Approximate values from a learned model for possibly hypothetical materials (not calculations).

| crystal | space group | case | method | remark | result |
|---|---|---|---|---|---|
| VSb2 on Cd2SeTe(001) | - | - | ML-r2SCAN with HSE06 band edges | this method failed a lab check | electron barrier 0.18 eV |
| tetragonal IrGaPd₅ | P4/mmm, #123 | - | ML-DFT (r2SCAN) | - | bulk modulus 191 GPa |
| orthorhombic Ir₃In₁₁Rb₂S₁₆ | Amm2, #38 | - | ML-hybrid DFT (HSE06) | - | predicted band gap 1.67 eV |
| InAs₀.₃₁₂₅P₀.₆₈₇₅/Al₀.₉₃₇₅Ga₀.₀₆₂₅Sb, coherently strained to (001)-oriented GaSb | - | - | ML-HSE06 + SOC | this method failed a lab check | hole barrier from the first layer into the second -0.38 eV |
| tetragonal Sr₁₅Fe₇Ag₆Ge₃Os | I4/mcm, #140 | - | ML-DFT (r2SCAN) | - | plasma frequency 1.30 eV |
| cubic AlIn₃P₄ | P-43m, #215 | indium-site sodium | an ML model of the study of a defect (r2SCAN, against HSE06's band edges) | further charges may be stable | defect's formation energy in mid-gap, under the growth that favours it 2.27 eV |
| BeSiO3 | R-3c | temperature: 300 | ML-DFT (r2SCAN) | - | mean lattice thermal conductivity with one isotope of each element at 300 K by the Boltzmann equation in r2SCAN 33 W/(m K) |
| platinum digermanide (101) on tungsten disulfide (0001) | - | - | ML-r2SCAN+rVV10 | this method failed a lab check | work of separation 0.46 J/m² |